These calculated values have been blurred a little, so none is exact

GaN (P63mc), B migration by the interstitial mechanism, wurtzite, charge +3 by approximate r²SCAN => barrier to migration along the (0 0 1) plane 1.34 eV
Si3N4 (P63/m), Sn migration by the interstitial mechanism, β-phase, charge +2 by approximate HSE06 => [0 0 1] migration barrier 0.46 eV
bcc wolfram, $\mathrm{V_{W}}$-mediated $\mathrm{Ti_{W}}$ diffusion by approximate r²SCAN => energy barrier for three-dimensional migration 1.74 eV
polar orthorhombic hafnium(IV) oxide, interstitial aluminum ($\mathrm{Al_{i}}$) diffusion, singly positive by approximate r²SCAN => [0 0 1] migration barrier 2.26 eV
bixbyite scandium sesquioxide, $\mathrm{V_{Sc}}$-mediated $\mathrm{Ge_{Sc}}$ diffusion, doubly negative by approximate r²SCAN => energy barrier for three-dimensional migration 3.03 eV
diamond-cubic elemental silicon, interstitial chlorine ($\mathrm{Cl_{i}}$) diffusion, singly positive by approximate HSE06 (remark: The program warned of excitonic_instability at the lowest form or on the highest hop, so an electronic state may not be the lowest; At the highest saddle the closed shell isn't the lowest electronic state) => energy barrier for three-dimensional migration 2.17 eV
4H-carborundum, $\mathrm{V_{Si}}$-mediated $\mathrm{Sb_{Si}}$ diffusion, singly positive, unpaired electrons: 2 by approximate r²SCAN => barrier to migration along the (0 0 1) plane 6.05 eV
β-gallium sesquioxide, $\mathrm{V_{Ga}}$-mediated $\mathrm{Zn_{Ga}}$ diffusion, net charge -4 by approximate r²SCAN (remark: The guest and the vacancy have formal charges of one sign, so they may repel, and be kept together only by the definition) => [0 0 1] migration barrier 2.06 eV
zincblende zinc monosulfide, interstitial gallium ($\mathrm{Ga_{i}}$) diffusion, triply positive by approximate r²SCAN => energy barrier for three-dimensional migration 2.18 eV
wurtzite zinc monoxide, $\mathrm{V_{Zn}}$-mediated $\mathrm{Na_{Zn}}$ diffusion, triply negative by approximate r²SCAN (remark: The guest and the vacancy have formal charges of one sign, so they may repel, and be kept together only by the definition) => barrier to migration along the (0 0 1) plane 1.03 eV
bixbyite diindium trioxide, $\mathrm{V_{In}}$-mediated $\mathrm{Ca_{In}}$ diffusion, net charge -4 by approximate HSE06 (remark: The guest and the vacancy have formal charges of one sign, so they may repel, and be kept together only by the definition) => energy barrier for three-dimensional migration 2.11 eV
fcc aluminium, $\mathrm{V_{Al}}$-mediated $\mathrm{In_{Al}}$ diffusion by approximate r²SCAN => energy barrier for three-dimensional migration 0.54 eV
wurtzite beryllium monoxide, interstitial carbon ($\mathrm{C_{i}}$) diffusion, doubly negative by approximate r²SCAN => energy barrier for three-dimensional migration 1.23 eV
SnO2 (P42/mnm), Li migration by the interstitial mechanism, rutile, charge +1 by approximate HSE06 => [0 0 1] migration barrier 0.07 eV
rhombohedral lanthanum aluminium oxide, interstitial molybdenum ($\mathrm{Mo_{i}}$) diffusion, doubly positive, unpaired electrons: 4 by approximate r²SCAN (remark: If the spin changes on the way, to 2 unpaired electrons, the barrier in r2SCAN could be as low as 0.89 eV; If the spin changes on the way, to 2 unpaired electrons, the barrier in HSE06 could be as low as 0.89 eV; If the spin changes on the way, to 0 unpaired electrons, the barrier in r2SCAN in the smaller cell could be as low as 1.03 eV; In r2SCAN, in the smaller cell, this record's own spin lies at only 1.24 eV at the highest saddle of the path with 0 unpaired electrons) => energy barrier for three-dimensional migration 2.07 eV
diamond-cubic germanium, interstitial phosphorus ($\mathrm{P_{i}}$) diffusion, singly positive by approximate r²SCAN => energy barrier for three-dimensional migration 0.26 eV
tetragonal tin(II) oxide, interstitial silicon ($\mathrm{Si_{i}}$) diffusion, doubly positive by approximate r²SCAN (remark: r2SCAN's barrier changed by +0.76 eV from the smaller supercell to the larger, so it may not be converged in the cell's size; The r2SCAN search in 216 sites also met a path whose top is at only about 1.3 eV) => barrier to migration along the (0 0 1) plane 1.51 eV
hexagonal boron nitride, interstitial hafnium ($\mathrm{Hf_{i}}$) diffusion, doubly positive, unpaired electrons: 2 by approximate r²SCAN => barrier to migration along the (0 0 1) plane 1.04 eV
diamond-cubic carbon, interstitial vanadium diffusion, net charge 0, unpaired electrons: 1 by approximate r²SCAN => energy barrier for three-dimensional migration 2.23 eV
zircon-type hafnium(IV) silicate, interstitial gallium ($\mathrm{Ga_{i}}$) diffusion, singly positive by approximate HSE06 => [0 0 1] migration barrier 0.29 eV
Ni (Fm-3m), Ag migration by the vacancy mechanism, fcc, on Ni's site, paired with a vacancy of Ni by approximate r²SCAN => energy barrier for three-dimensional migration 1.7 eV
CaF2 (Fm-3m), As migration by the interstitial mechanism, fluorite-type, charge -1 by approximate HSE06 => barrier to migration along the (1 1 1) plane 0.19 eV